Estimates, from a fitted model

Columns: ML-estimated formation enthalpy per atom [eV atom⁻¹]; ML-estimated volume per atom [Å³]; ML-estimated Debye temperature [K]; ML-estimated thermal conductivity [W/mK]
CF3Pb | -1.85 14.7 200 0.73
BrCdHO (space group No. 186) | -1.17 16.2 210 1.77
Al0.63Ga0.37N | -1.32 10.8 780 32.3
C4RuSi3 | -0.16 10.6 770 44.3
I5Sb (space group No. 14) | -0.17 44 98 0.486
Dy2Ru2S7 | -1.32 18.2 340 3.08
AlAuTe2 | -0.39 29 170 1.51
Ba13Nd8O37Pt4Zn4 | -2.75 15.4 340 1.46
C3Cr2Dy2Si3Y4 | -0.67 18.2 420 2.84
BaN3Tc | -0.55 16.8 300 5.2
Br7Hg2NbRb2S2 | -1.11 32 120 0.310
FeNa18Ni6O16 | -1.51 14.1 370 2.62
SiBiSeCl5 | -1.06 28 160 0.62
ScCu0.95Co0.05Ca0.03O2 | -2.65 12.7 460 4.79
Ga0.75In0.25P | -0.48 22 400 19.4
Cl4Cs2Fe | -1.88 32 160 0.74
I4KRu | -0.64 38 110 0.76
HfAl1.6Zn1.4 | -0.46 16.6 400 45.7
In2La4O9 | -3.14 16.3 370 3.97
NaO5SbTi | -2.38 12.6 490 3.20
MgH2Br2O | -1.49 17.5 240 1.45
InNa5S4 (space group No. 11) | -1.21 23 280 2.00
InO2 | -1.53 12.0 430 13.0
Cl2HLi | -1.39 18.0 280 1.75